Formula  Symmetry  System  Functional  Remark  Result
C14H12ClNO2S  P-1  -  ML-r2SCAN+rVV10  -  CBM effective mass 7.3 m0
Sc2Se3  Fddd  substitutional Zr impurity at the Sc site (Zr_Sc)  an ML model of the study of a defect (r2SCAN, against HSE06's band edges)  further charges may be stable  defect formation energy at mid-gap under the most favorable growth conditions -0.47 eV
K3In4Bi4  C2/m  -  ML-r2SCAN  -  bulk elastic modulus 21.5 GPa
amorphous Al0.5Si0.5O1.251N0.333  -  -  ML-r2SCAN  a learned potential made the glass  low-frequency dielectric constant 7.02
Ga3N4Sc  Cm  N self-interstitial (N_i)  ML-HSE06  further charges may be stable  (0/+1) level relative to the valence band maximum 1.55 eV
Ga5SnSr5  P-6m2  -  ML-r2SCAN  -  predicted electronic band gap 0.00 eV
amorphous Sb20S8Ga5Se67  -  -  an ML model of a learned potential  -  mass density 4.72 g cm⁻³
CaInPTe  P63mc  (10-10) surface  ML-r2SCAN+rVV10  -  surface formation energy 0.58 J/m2